Calculated results with some random noise added

Calculations on a complex of P at a substitutional site and a single vacancy in diamond (carbon) with approximate HSE06 yield an E_bind for P_C⁺¹ + V_C⁻² → (P_C-V_C)⁻¹ (> 0 is attractive) of 9.69 eV.
Calculations on a complex of F replacing O and Si replacing Hf in m-hafnia with approximate HSE06 yield an E_bind for neutral defects (> 0 is attractive) of 1.27 eV.
Calculations on a complex of Ge at a substitutional site and P at a substitutional site in silicon with approximate HSE06 yield an E_bind for neutral defects (> 0 is attractive) of -0.04 eV.
With approximate HSE06, we obtain for a complex of B replacing Si and C replacing N in sinoite (disilicon dinitride oxide) (remark: B_Si–C_N(+2) has rearranged away from the named sites; the host may rearrange around B_Si–C_N(+2); B_Si–C_N can rearrange into a lower defect) an E_bind for B_Si⁺¹ + C_N⁺¹ → (B_Si-C_N)⁺² (> 0 is attractive) of 2.59 eV.
Calculations on a complex of Se replacing P and Sn replacing In in indium(III) phosphide with approximate HSE06 yield an E_bind for Se_P⁺¹ + Sn_In⁺¹ → (Se_P-Sn_In)⁺² (> 0 is attractive) of -0.24 eV.
Calculations on a complex of Ti replacing Hf and Y replacing Hf in tetragonal hafnium orthosilicate (I4_1/amd, #141) with approximate HSE06 yield an E_bind for neutral defects (> 0 is attractive) of 0.14 eV.
With approximate HSE06, we obtain for Be on Ga's site next to a vacancy of As in zinc-blende GaAs (F-43m) (remark: v_As can rearrange into a lower defect) an E_bind for p-type limit, EF = Ev (> 0 is attractive) of 1.09 eV.
With approximate HSE06, we obtain for a complex of C replacing O and Zr replacing Ga in monoclinic gallium(III) oxide an E_bind for C_O⁰ + Zr_Ga⁺¹ → (C_O-Zr_Ga)⁺¹ (> 0 is attractive) of -0.56 eV.
With approximate HSE06, we obtain for a complex of Hf replacing Al and Hf replacing Al in aluminum nitride an E_bind for Hf_Al⁻¹ + Hf_Al⁰ → (Hf_Al-Hf_Al)⁻¹ (> 0 is attractive) of 1.86 eV.
Calculations on a complex of Ca replacing Zr and Hf replacing Zr in baddeleyite (zirconium dioxide) with approximate HSE06 (remark: the host may rearrange around Ca_Zr–Hf_Zr(0); the host may rearrange around Ca_Zr(0)) yield an E_bind for Fermi level at the host's own trapped hole's level (> 0 is attractive) of 0.51 eV.
Calculations on a vacancy of N next to interstitial H in β-Si3N4 (P63/m) with approximate HSE06 yield an E_bind for V_N⁻¹ + H_i⁻¹ → (V_N-H_i)⁻² (> 0 is attractive) of 0.97 eV.
With approximate HSE06, we obtain for a complex of C replacing O and Ti replacing Hf in monoclinic ordered Hf0.5Zr0.5O2 (Pc, #7) (ordered alloy) an E_bind for neutral defects (> 0 is attractive) of 0.78 eV.
Calculations on Ca on Al's site next to a vacancy of Al in α-Al2O3 (R-3c) with approximate HSE06 (remark: Ca_Al–v_Al can rearrange into a lower defect; v_Al can rearrange into a lower defect) yield an E_bind for Ca_Al⁻¹ + V_Al⁻¹ → (Ca_Al-V_Al)⁻² (> 0 is attractive) of 0.92 eV.
Calculations on a complex of P replacing Te and an interstitial H atom in cadmium telluride with approximate HSE06 yield an E_bind for P_Te⁻¹ + H_i⁺¹ → (P_Te-H_i)⁰ (> 0 is attractive) of 1.18 eV.
With approximate HSE06, we obtain for a complex of Al replacing Ge and F replacing O in tetragonal germania an E_bind for neutral defects (> 0 is attractive) of 3.86 eV.
Calculations on a complex of B replacing Si and B replacing Si in 4H-silicon carbide with approximate HSE06 yield an E_bind for B_Si⁻¹ + B_Si⁻¹ → (B_Si-B_Si)⁻² (> 0 is attractive) of -0.49 eV.
Calculations on Na on Sn's site next to interstitial H in alpha-SnO (P4/nmm) with approximate HSE06 yield an E_bind for neutral defects (> 0 is attractive) of 1.04 eV.
With approximate HSE06, we obtain for a complex of P replacing Si and the O self-interstitial in alpha-quartz silicon dioxide an E_bind for P_Si⁺¹ + O_i⁻¹ → (P_Si-O_i)⁰ (> 0 is attractive) of 1.4 eV.
Calculations on S on O's site next to a vacancy of Zn in wurtzite ZnO (P63mc) with approximate HSE06 (remark: S_O–v_Zn can rearrange into a lower defect) yield an E_bind for S_O⁰ + V_Zn⁰ → (S_O-V_Zn)⁰ (> 0 is attractive) of 2.16 eV.
With approximate HSE06, we obtain for a complex of B replacing Ga and a Ga monovacancy in gallium(III) nitride (remark: B_Ga–v_Ga(+2) can rearrange into a lower defect; the host may rearrange around B_Ga–v_Ga(+2); B_Ga–v_Ga can rearrange into a lower defect) an E_bind for p-type limit, EF = Ev (> 0 is attractive) of 0.93 eV.
Calculations on a complex of B replacing Ge and Sb replacing Si in zincblende Si0.5Ge0.5 (ordered alloy) with approximate HSE06 yield an E_bind for B_Ge⁻¹ + Sb_Si⁺¹ → (B_Ge-Sb_Si)⁰ (> 0 is attractive) of 0.44 eV.
With approximate HSE06, we obtain for a complex of Ga replacing Sn and In replacing Sn in tetragonal rutile stannic oxide an E_bind for Ga_Sn⁻¹ + In_Sn⁻¹ → (Ga_Sn-In_Sn)⁻² (> 0 is attractive) of -0.36 eV.
With approximate HSE06, we obtain for Si on Ga's site next to a vacancy of Ga in InGaZnO4 (P2/m) (an ordered alloy) (remark: Si_Ga–v_Ga can rearrange into a lower defect; the host may rearrange around v_Ga(0); v_Ga can rearrange into a lower defect) an E_bind for neutral defects (> 0 is attractive) of 1.91 eV.